Machine-learning estimates, not calculations

Crystal	Theory	Remark	Ideal work of separation [J m⁻²]
Fm-3m Al(111) on P63/mmc Hf(10-10)	ML-predicted r²SCAN+rVV10	-	3.2
I4/mmm TiAl3(101) on Pm-3m LuMg(100)	ML-predicted r²SCAN+rVV10	-	3
orthorhombic Ag$_{3}$Sn(100) on hexagonal MoSe$_{2}$(0001)	ML-predicted r²SCAN+rVV10	this method failed a lab check: work of separation	0.5
rhombohedral Ag$_{3}$AsSe$_{3}$(11$\bar{2}$0) on rhombohedral RbLaO$_{2}$(10$\bar{1}$4)	ML-predicted r²SCAN+rVV10	-	0.7
C15 NdMg$_{2}$(111) on orthorhombic RbO(001)	ML-predicted r²SCAN+rVV10	this method failed a lab check: work of separation	0.3
rhombohedral ScCl$_{3}$(0001) on rhombohedral AgScO$_{2}$(0001)	ML-predicted r²SCAN+rVV10	-	0.5
monoclinic NbSb$_{2}$(10$\bar{1}$) on hexagonal Ru(0001)	ML-predicted r²SCAN+rVV10	-	2.6
hexagonal Ru$_{7}$B$_{3}$(0001) on trigonal Ge$_{2}$As$_{2}$Te$_{5}$(0001)	ML-predicted r²SCAN+rVV10	this method failed a lab check: work of separation	2.2
hexagonal HfB$_{2}$(0001) on MAX-phase Ti$_{2}$GaN(0001)	ML-predicted r²SCAN+rVV10	-	8.8
cubic BaSnO$_{3}$(100) on orthorhombic InI(111)	ML-predicted r²SCAN+rVV10	-	0.8
fcc Pt(110) on trigonal SiO$_{2}$(10$\bar{1}$0)	ML-predicted r²SCAN+rVV10	this method failed a lab check: work of separation	2.3
Cmcm TlI(010) on Immm RbO(011)	ML-predicted r²SCAN+rVV10	-	0.3
I4/m Nb4N5(001) on Fm-3m K2SnCl6(100)	ML-predicted r²SCAN+rVV10	this method failed a lab check: work of separation	0.8
antifluorite K$_{2}$S(110) on cubic C(110)	ML-predicted r²SCAN+rVV10	-	0.8
Ru(0001) deposited on Mo-terminated MoB$_{2}$(0001) (rhombohedral MoB$_{2}$ structure)	ML-predicted r²SCAN+rVV10	this method has passed no lab check, and failed one on pairs that react	5.5
Fd-3m Bi2Ir2O7(111) on P42/nmc HfO2(101)	ML-predicted r²SCAN+rVV10	this method failed a lab check: work of separation	2.5
CrB-type NiB(111) on cubic MgAg(100)	ML-predicted r²SCAN+rVV10	-	2.5
skutterudite IrAs$_{3}$(110) on orthorhombic Sc$_{2}$Te$_{3}$(001)	ML-predicted r²SCAN+rVV10	-	1.3
hexagonal SrAg$_{5}$(11$\bar{2}$1) on monoclinic TaON(100)	ML-predicted r²SCAN+rVV10	this method failed a lab check: work of separation	1.3
Fd-3m SrPd2(111) on P21/c MoO2(010)	ML-predicted r²SCAN+rVV10	-	2
cubic BaMoO$_{3}$(111) on tetragonal TiSb$_{2}$(110)	ML-predicted r²SCAN+rVV10	-	2.4
Im-3m Cr(100) on Pm-3m BaNbO3(100)	ML-predicted r²SCAN+rVV10	-	3.3
P63/mcm Y5Si3(10-10) on C2/m CuAl(11-2)	ML-predicted r²SCAN+rVV10	-	3
orthorhombic Hf$_{3}$AlN(001) on cubic YH$_{2}$(111)	ML-predicted r²SCAN+rVV10	-	1.8